# Machine-learning estimates for known or invented materials

| compound | functional | remark | energy of formation [eV per atom] |
|---|---|---|---|
| melt-quenched amorphous Al44Sb19Te37 | ML-r²SCAN+rVV10 | a learned potential made the glass | -0.28 |
| melt-quenched amorphous W0.64Zr0.36O1.031N1.073 | ML-r²SCAN+rVV10 | a learned potential made the glass | -1.83 |
| amorphous Ta74Ti15Si11 oxide | ML-r²SCAN+rVV10 | a learned potential made the glass | -3.05 |
| melt-quenched amorphous 61SiO2·23BaO·16TiO2 | ML-r²SCAN+rVV10 | a learned potential made the glass | -3.14 |
| melt-quenched amorphous 84.4ZrO2·13.9La2O3·1.7Y2O3 | ML-r²SCAN+rVV10 | a learned potential made the glass | -3.72 |
| amorphous Si62Mg25Hf13 oxide | ML-r²SCAN+rVV10 | a learned potential made the glass | -3.07 |
| a-Co51Ni23Ta13Y13 | ML-r²SCAN | a learned potential made the glass | -0.01 |
| melt-quenched amorphous Co49Nb4B47 | ML-r²SCAN | a learned potential made the glass | -0.08 |
| melt-quenched amorphous Hf0.94Zr0.06O0.819N0.787 | ML-r²SCAN+rVV10 | a learned potential made the glass | -2.71 |
| melt-quenched amorphous 59GeO2·41SnO2 | ML-r²SCAN+rVV10 | a learned potential made the glass | -1.67 |
| amorphous Si61B27Mn12 oxide | ML-r²SCAN+rVV10 | a learned potential made the glass | -2.76 |
| melt-quenched amorphous 66SrO·27.7SiO2·6.4Y2O3 | ML-r²SCAN+rVV10 | a learned potential made the glass | -3.29 |
| amorphous Fe78Nb17Bi5 | ML-r²SCAN | a learned potential made the glass | 0.18 |
| amorphous Si80Na20 oxynitride with 21% N | ML-r²SCAN+rVV10 | a learned potential made the glass | -2.45 |
| a-W42Al36Ca22 | ML-r²SCAN | a learned potential made the glass | 0.21 |
| melt-quenched amorphous 32.8B2O3·31.1Nb2O5·36.1HfO2 | ML-r²SCAN+rVV10 | a learned potential made the glass | -2.90 |
| amorphous Ge12Se82Te6 | ML-r²SCAN+rVV10 | a learned potential made the glass | -0.01 |
| melt-quenched amorphous 45SiO2·29.3TiO2·20.9HfO2·4.7B2O3 | ML-r²SCAN+rVV10 | a learned potential made the glass | -3.15 |
| melt-quenched amorphous 89TeO2·11ZrO2 | ML-r²SCAN+rVV10 | a learned potential made the glass | -1.36 |
| amorphous Si13Sb72Te15 | ML-r²SCAN+rVV10 | a learned potential made the glass | 0.12 |
| amorphous Sn84B16 oxide | ML-r²SCAN+rVV10 | a learned potential made the glass | -1.81 |
| melt-quenched amorphous Ta34Ge29Se37 | ML-r²SCAN+rVV10 | a learned potential made the glass | -0.41 |
| melt-quenched amorphous 79TiO2·15SiO2·6BaO | ML-r²SCAN+rVV10 | a learned potential made the glass | -3.27 |
| melt-quenched amorphous Sb22Se39S39 | ML-r²SCAN+rVV10 | a learned potential made the glass | -0.03 |